Calculated results with some random noise added

We ran approximate HSE06 hybrid DFT on a complex of a Zn dopant on a Sn site and an O vacancy in cassiterite (SnO<sub>2</sub>) and found that its E<sub>bind</sub> for (Zn<sub>Sn</sub>–V<sub>O</sub>)<sup>+</sup> formed from Zn<sub>Sn</sub><sup>-</sup> + V<sub>O</sub><sup>2+</sup> (positive if bound) is 2.5 eV.
When a complex of an Al dopant on a Si site and a N vacancy in beta-Si<sub>3</sub>N<sub>4</sub> is calculated with approximate HSE06 hybrid DFT, the (2+/0) level relative to the valence band maximum is 1.27 eV.
We ran approximate HSE06 hybrid DFT on a complex of a Mg dopant on a Ga site and an interstitial H atom in monoclinic Ga<sub>2</sub>O<sub>3</sub> and found that its E<sub>bind</sub> for (Mg<sub>Ga</sub>–H<sub>i</sub>)<sup>+</sup> formed from Mg<sub>Ga</sub><sup>0</sup> + H<sub>i</sub><sup>+</sup> (positive if bound) is 0.25 eV.
We ran approximate HSE06 hybrid DFT on a complex of a Si dopant on a Hf site and a Ta dopant on a Hf site in HfO<sub>2</sub> in Pca2<sub>1</sub>, #29 and found that its E<sub>bind</sub> for neutral defects (positive if bound) is 0.17 eV.
We ran approximate HSE06 hybrid DFT on a complex of an Al dopant on a Zr site and a N dopant on an O site in monoclinic ZrO<sub>2</sub> (remark: Al_Zr–N_O(+6) has rearranged away from the named sites; Al_Zr–N_O(+6) may not be converged; the host may rearrange around Al_Zr(+1)) and found that its E<sub>bind</sub> for (Al<sub>Zr</sub>–N<sub>O</sub>)<sup>6+</sup> formed from Al<sub>Zr</sub><sup>+</sup> + N<sub>O</sub><sup>5+</sup> (positive if bound) is 3.43 eV.
When diffusion of the In<sub>Ge</sub>-V<sub>Ge</sub> complex in rutile GeO<sub>2</sub> (-5 charge state) is calculated with approximate HSE06 hybrid DFT (remark: The guest and the vacancy have formal charges of one sign, so they may repel, and be kept together only by the definition), the [1 -1 0] migration barrier is 2.52 eV.
When C on Si's site next to Hf on Si's site in alpha-quartz SiO2 in P3221 is calculated with approximate HSE06 hybrid DFT (remark: C_Si–Hf_Si(-2) can rearrange into a lower defect; C_Si–Hf_Si(-2) has rearranged away from the named sites; the host may rearrange around C_Si–Hf_Si(-2); C_Si–Hf_Si can rearrange into a lower defect), the (0/2-) level relative to the valence band maximum is 6.28 eV.
We ran approximate r2SCAN meta-GGA on Sn<sub>i</sub> migration in diamond-cubic C (+2 charge state) (remark: r2SCAN's barrier changed by -0.55 eV from the smaller supercell to the larger, so it may not be converged in the cell's size; In r2SCAN a form with the displaced host atom further from the guest, or the host further rearranged, lies up to 0.5 eV below the lowest compact form) and found that its E<sub>m</sub> (3D) is 4.12 eV.
When interstitial F next to interstitial F in InGaZnO4 in P2/m (an ordered alloy) is calculated with approximate HSE06 hybrid DFT, the (0/2-) level relative to the valence band maximum is 1.6 eV.
We ran approximate HSE06 hybrid DFT on C on N's site next to O on N's site in wurtzite GaN in P63mc and found that its E<sub>bind</sub> for (C<sub>N</sub>–O<sub>N</sub>)<sup>0</sup> formed from C<sub>N</sub><sup>-</sup> + O<sub>N</sub><sup>+</sup> (positive if bound) is 0.29 eV.
We ran approximate r2SCAN meta-GGA on interstitial vanadium diffusion in bixbyite In<sub>2</sub>O<sub>3</sub> (+3 charge state, unpaired electrons: 2) and found that its E<sub>m</sub> (3D) is 1.53 eV.
We ran approximate HSE06 hybrid DFT on a complex of a B dopant on an Al site and a Hf dopant on an Al site in AlN and found that its (+/0) level relative to the valence band maximum is 4.71 eV.
When a Ti vacancy in anatase TiO<sub>2</sub> in I4<sub>1</sub>/amd, #141 is calculated with approximate HSE06 hybrid DFT (remark: the host may rearrange around v_Ti(0)), the (0/4-) level relative to the valence band maximum is 2.29 eV.
When S<sub>i</sub> migration in corundum Al<sub>2</sub>O<sub>3</sub> (-2 charge state) is calculated with approximate r2SCAN meta-GGA, the E<sub>m</sub> (3D) is 2.99 eV.
When a complex of an Al dopant on a Mg site and an interstitial H atom in MgO is calculated with approximate HSE06 hybrid DFT, the (2+/0) level relative to the valence band maximum is 4.95 eV.
When a complex of a C dopant on a S site and a Ti dopant on a Mo site in 2H-MoS<sub>2</sub> in P6<sub>3</sub>/mmc, #194 is calculated with approximate HSE06 hybrid DFT, the (0/-) level relative to the valence band maximum is -0.17 eV.
When diffusion of the C<sub>O</sub>-V<sub>O</sub> complex in garnet Y<sub>3</sub>Al<sub>5</sub>O<sub>12</sub> (neutral) is calculated with approximate HSE06 hybrid DFT, the E<sub>m</sub> (3D) is 2.74 eV.
When C on N's site next to a vacancy of N in h-BN in P63/mmc is calculated with approximate HSE06 hybrid DFT (remark: C_N–v_N(0) has rearranged away from the named sites), the E<sub>bind</sub> for (C<sub>N</sub>–V<sub>N</sub>)<sup>0</sup> formed from C<sub>N</sub><sup>-</sup> + V<sub>N</sub><sup>+</sup> (positive if bound) is 1.88 eV.
When a complex of a N dopant on an O site and a W dopant on a Hf site in ordered Hf<sub>0.5</sub>Zr<sub>0.5</sub>O<sub>2</sub> in Pc, #7 (ordered mixed crystal) is calculated with approximate HSE06 hybrid DFT (remark: some electrons of N_O–W_Hf(-4) may be the host's own; a level of N_O–W_Hf may be missing), the (3-/4-) level relative to the valence band maximum is 5.17 eV.
When a complex of an As-on-B antisite defect and a Be dopant on a B site in c-BAs is calculated with approximate HSE06 hybrid DFT, the E<sub>bind</sub> for (As<sub>B</sub>–Be<sub>B</sub>)<sup>0</sup> formed from As<sub>B</sub><sup>+</sup> + Be<sub>B</sub><sup>-</sup> (positive if bound) is 0.44 eV.
When O on F's site in CaF2 in Fm-3m is calculated with approximate HSE06 hybrid DFT (remark: the host may rearrange around O_F(+1)), the (+/0) level relative to the valence band maximum is 2.24 eV.
We ran approximate HSE06 hybrid DFT on a complex of a Sn dopant on a Zn site and an interstitial H atom in ZnO (remark: Sn_Zn–H_i(+3) is lower with its parts further apart) and found that its (3+/+) level relative to the valence band maximum is 1.11 eV.
We ran approximate r2SCAN meta-GGA on diffusion of the In<sub>Ti</sub>-V<sub>Ti</sub> complex in C54 TiSi<sub>2</sub> and found that its [1 0 1] migration barrier is 4.47 eV.
When a complex of a Si dopant on a Ga site and an In vacancy in CuAu-I ordered In<sub>0.5</sub>Ga<sub>0.5</sub>As in P-4m2, #115 (ordered mixed crystal) is calculated with approximate HSE06 hybrid DFT (remark: Si_Ga–v_In(-1) can rearrange into a lower defect; Si_Ga–v_In can rearrange into a lower defect), the (0/-) level relative to the valence band maximum is 0.13 eV.
We ran approximate HSE06 hybrid DFT on a copper–oxygen divacancy in Cu<sub>2</sub>O in Pn-3m, #224 and found that its E<sub>bind</sub> for E<sub>F</sub> at the CBM (positive if bound) is -0.39 eV.
We ran approximate HSE06 hybrid DFT on a complex of a substitutional B impurity and an interstitial Cr atom in Si and found that its E<sub>bind</sub> for E<sub>F</sub> at midgap (positive if bound) is 0.19 eV.
We ran approximate HSE06 hybrid DFT on a complex of a Ga dopant on a Si site and an interstitial F atom in 4H-SiC and found that its E<sub>bind</sub> for (Ga<sub>Si</sub>–F<sub>i</sub>)<sup>0</sup> formed from Ga<sub>Si</sub><sup>-</sup> + F<sub>i</sub><sup>+</sup> (positive if bound) is 0.33 eV.
When a complex of an Al dopant on a La site and an Al dopant on a La site in hexagonal La<sub>2</sub>O<sub>3</sub> is calculated with approximate HSE06 hybrid DFT, the E<sub>bind</sub> for (Al<sub>La</sub>–Al<sub>La</sub>)<sup>+</sup> formed from Al<sub>La</sub><sup>0</sup> + Al<sub>La</sub><sup>+</sup> (positive if bound) is 0.35 eV.
When diffusion of the Mn<sub>Ti</sub>-V<sub>Ti</sub> complex in hcp Ti is calculated with approximate r2SCAN meta-GGA, the (0 0 1) in-plane migration barrier is 0.42 eV.
When a complex of a F dopant on an O site and an Y vacancy in cubic Y<sub>2</sub>O<sub>3</sub> is calculated with approximate HSE06 hybrid DFT (remark: the host may rearrange around F_O–v_Y(+1)), the (+/2-) level relative to the valence band maximum is 1.56 eV.
When a complex of a Cu dopant on a Ga site and a Se dopant on an As site in GaAs is calculated with approximate HSE06 hybrid DFT, the E<sub>bind</sub> for E<sub>F</sub> at midgap (positive if bound) is 1.14 eV.